Estimates, from a fitted model

# ML-estimated maximum zone-centre phonon frequency [cm⁻¹]; ML-estimated hardness [GPa]; ML-estimated volume per atom [Å³ per atom]; ML-estimated total thermal conductivity [W/(m K)]
MgMoLa2O6 = 715, 8.8, 12.57, 3.41
Sc0.95Y0.05PdGe (No. 189) = 267, 5.5, 17.15, 12.1
Ge2H2O3 = 2121, 2.15, 13.27, 2.15
MnSrSi2 (No. 62) = 411, 5.9, 20.0, 3.53
Y0.1Ga0.9N = 721, 14.8, 12.10, 13.1
CuK4O3 = 526, 1.85, 19.60, 2.14
Mg2As1.53P0.47O7 (C2/m) = 1125, 6.5, 11.54, 3.70
Er2Zn2GeO7 = 772, 9.0, 12.21, 3.10